# ML estimates for real and hypothetical materials (not simulated directly)

Calculations on Ba5Co5O13I (space group C2/m) with ML-r2SCAN+U yield a band-gap shift per unit pressure of -12 meV/GPa.
Calculations on Rb2MnTe2 (space group Ibam) (at 300 K) with ML-r2SCAN+rVV10 yield a four-phonon scattering as a percentage of all scattering of heat-carrying phonons of 12.
Calculations on HfTe2(0001)/SrCaSn(100) with ML-r2SCAN+rVV10 yield a shortest interfacial contact distance of 3.2 angstrom.
With ML-r2SCAN, we obtain for Sn2Pd4CuSb (space group R-3m) an rms Fermi velocity ⟨v_F²⟩^(1/2) of 7.7 ×10⁵ m/s.